Estimates for ideal, clean interfaces

Within ML-predicted r2SCAN+rVV10, I4/mmm NbGa₃ (001) on top of P6₃/mmc Ru (101̄1) is found to have a separation work of 4.82 J m⁻².
P63mc CdSe(10-10) on Pm-3m SrZrO3(100) was studied in ML-predicted r2SCAN+rVV10, where its separation work equals 0.8 J m⁻².
Within ML-predicted r2SCAN+rVV10, Pm3̄m TbZn (111) on top of P6/mmm BaAg₅ (0001) is found to have a separation work of 2.08 J m⁻².
Within ML-predicted r2SCAN+rVV10, P4/nmm TmOI (001) on top of Fdd2 PtF₄ (010) is found to have a separation work of 0.21 J m⁻².
Within ML-predicted r2SCAN+rVV10, Pm3̄m ThRh₃ (100) on top of Pm3̄m CsBr (100) (remark: this method failed a lab check: work of separation) is found to have a separation work of 1.08 J m⁻².
Within ML-predicted r2SCAN+rVV10, R3̄m NaErS₂ (0001) on top of Pnma YF₃ (101) is found to have a separation work of 0.54 J m⁻².
Ce(001) on W-ended WC(0001) (tungsten carbide structure) was studied in ML-predicted r2SCAN+rVV10 (remark: this method has passed no lab check, and failed one on pairs that react), where its ideal work of separation (W_sep) equals 3.45 J m⁻².
Fm-3m Al(100) on P21 HfZrO4(001) [ferroelectric hafnia (100)] was studied in ML-predicted r2SCAN+rVV10 (remark: this method failed a lab check: work of separation), where its separation work equals 1.17 J m⁻².